# Properties predicted by machine learning (not simulated directly)

Within ML-r²SCAN, Sm3Ta3Ge2O16 (P-1) (remark: 4f levels left out) is found to have a predicted gap slope with log volume of -2.69 eV. Within ML-r²SCAN+rVV10, CsGeTaS5 (P-1) is found to have a predicted gap slope with log volume of 2.06 eV. CsKVO2F3 (Pnma) was studied in ML-r²SCAN, where its predicted gap slope with log volume equals -0.18 eV. MnSn3(PO4)6 (R3) was studied in ML-r²SCAN+U, where its predicted gap slope with log volume equals -2.97 eV. Within ML-r²SCAN, MgSnAsP (Cc) is found to have a predicted gap slope with log volume of -5.40 eV. Within ML-r²SCAN+U, InMoOF2 (P4/mmm) is found to have a predicted gap slope with log volume of 0.94 eV. Tl5Zn5Te5As2P3 (P-1) was studied in ML-r²SCAN, where its predicted gap slope with log volume equals -0.60 eV. SrSiAg6TeSe8S (P1) was studied in ML-r²SCAN+rVV10, where its predicted gap slope with log volume equals 1.44 eV. LiMgAlSe3 (Cm) was studied in ML-r²SCAN, where its predicted gap slope with log volume equals -4.19 eV. KRb7Sm8O16 (Pmc2_1) was studied in ML-r²SCAN (remark: 4f levels left out), where its predicted gap slope with log volume equals -2.86 eV. ErCrO4 (P4/ncc) was studied in ML-r²SCAN+U (remark: 4f levels left out), where its predicted gap slope with log volume equals 0.12 eV. Within ML-r²SCAN, VYO4 (P2_12_12) is found to have a predicted gap slope with log volume of -0.95 eV. GaNi5Ge6SbO21 (P2_1) was studied in ML-r²SCAN+U, where its predicted gap slope with log volume equals -2.91 eV. ThBi4O8 (C2/c) was studied in ML-r²SCAN, where its predicted gap slope with log volume equals 2.04 eV. Within ML-r²SCAN+U, Ce2PCl3 (Ibam) is found to have a predicted gap slope with log volume of 0.88 eV. ZrH10C12O13 (Pmm2) was studied in ML-r²SCAN+rVV10, where its predicted gap slope with log volume equals 1.87 eV.